Approximate values: calculated results with some random noise added.

The approximate HSE06 data give the energy of segregation from the silicon interior to the interface for boron occupying germanium or silicon sites at the interface of silicon grown on (001)-oriented Si₀.₇₅Ge₀.₂₅ (1.66·10¹⁴ at./cm²) (remark: the alloy is an ordered stand-in) as -0.06 eV.
The approximate r2SCAN with HSE06 band edges data give the Schottky barrier height for electrons for WGe₂ on top of SiGe(001) as 0.4 eV.
Result for migration of the Ni_Rh–V_Rh pair in metallic rhodium (Fm3̄m, cubic, fcc), approximate r2SCAN level, formation energy of a vacancy: 1.83 eV.
The short answer is that the approximate r2SCAN lowest energy found at a separation of 4.56 Å relative to the nearest-neighbor pair (charge state -1) for Ga on Zr's site next to Ge on Zr's site in monoclinic ZrO2 (P21/c) is about 0.25 eV.
Our approximate r2SCAN estimate of the metastable E(1+/0) - E_VBM for S on C's site next to interstitial O in 4H-SiC (P63mc) is 0.22 eV.
The table lists the approximate r2SCAN+rVV10 with HSE06 band edges CBO (film relative to the substrate) for HfO₂(110) [Pca2₁] deposited on cubic Sc₂O₃(110) as 0.39 eV.
If you need the ΔEm for 3D migration for Nᵢ diffusion in niobium metal (Im3̄m, cubic, bcc), approximate r2SCAN gives about 1.8 eV.
For a N dopant on an O site adjacent to the Al vacancy in α-aluminium oxide (R3̄c, rhombohedral) (remark: N_O–v_Al(+2) can rearrange into a lower defect; N_O–v_Al can rearrange into a lower defect), the E(4+/2+) - E_VBM at the approximate PBE0 level of theory is 1.62 eV.
In the approximate r2SCAN description of CaRu on amorphous HfO2 (remark: a learned potential made the glass), the work of separation W_sep without relaxation is about 2.8 J/m2.
For the VBO (bottom layer relative to the top layer) of LaOCl on ZrS3 (remark: this method failed a lab check: barrier for holes), approximate r2SCAN+rVV10 with HSE06 band edges yields 2.09 eV.
In this work, the segregation energy per defect for a Σ11(113) grain boundary in Ir with P for its roomy atom at the approximate r2SCAN (VASP, on a learned potential's structure, coarse mesh) level is about -1.66 eV.
In this work, the CBO (top layer relative to the bottom layer) for WTeSe on Mo0.5W0.5S2 at the approximate r2SCAN+rVV10 with HSE06 band edges level is about 0.26 eV.
The approximate r2SCAN result for the energy difference, bulk interstitial in InP minus principal interface site of an interstitial hydrogen atom at the interface of In₀.₅Ga₀.₅As grown on (001)-oriented InP (1.43·10¹⁴ at./cm²) is 0.03 eV.
Approximate r2SCAN+rVV10 ideal work of separation (unrelaxed) for a VN(100) contact to 1L-GaSe: 0.07 J/m2.
Approximate r2SCAN puts the (0 0 1) in-plane migration barrier for Clᵢ diffusion in tungsten diselenide (P6₃/mmc, hexagonal, bulk 2H, q = -1) (remark: r2SCAN's barrier changed by -0.29 eV from the smaller supercell to the larger, so it may not be converged in the cell's size) at about 1.7 eV.
At the approximate r2SCAN+rVV10 with HSE06 band edges level, the Schottky barrier height for electrons for the Ag(111)/orthorhombic perovskite-type LaScO₃(010) interface is 3.40 eV.
